Output of a DFT surrogate for materials that may not exist.

crystal  space group  case  theory  remark  result
Ir2RhMn  I4/mmm  -  ML-r2SCAN+rVV10  -  bulk modulus K 276 GPa
Ge4SeS7  Pmmm  -  ML-r2SCAN+rVV10  -  enthalpy of formation -0.30 eV atom⁻¹
GaAl3  I4/mmm  (112) surface  ML-RPBE  -  DFT-RPBE adsorption energy E_ads of O -1.27 eV
amorphous Sn46P41Ge13 oxide  -  -  ML-r2SCAN  a learned potential made the glass  ε_s 8.7
(110)-oriented IrSbSe surface  P213  -  ML-r2SCAN+rVV10  -  VBM depth below vacuum 5.02 eV
alpha-BP3N6  -  -  ML-r2SCAN  -  conduction-band effective mass 1.42 m_0
Ru  P63/mmc  dilute Fe solute  ML-r2SCAN  -  solution energy E_sol (elemental solute reference) 0.42 eV
Ta3Pd13C2S5  R-3  -  ML-r2SCAN  -  bulk modulus K 126 GPa
In0.8125Ga0.1875P/Cd0.0625Mg0.9375Se on GaAs0.6875P0.3125(110)  -  -  ML-HSE06 + SOC  this method failed a lab check  E_c(Cd0.0625Mg0.9375Se) - E_c(In0.8125Ga0.1875P) 0.25 eV
NbS2BrCl  P-1  (001) surface  ML-r2SCAN+rVV10  -  surface energy 0.15 J m⁻²
Ge/In0.4375Ga0.5625P on In0.3125Al0.6875As(001)  -  -  ML-HSE06 + SOC  this method failed a lab check  E_v(Ge) - E_v(In0.4375Ga0.5625P) 0.91 eV
mullite-type Al4Bi2O9  -  -  ML-HSE06  -  estimated band gap 4.13 eV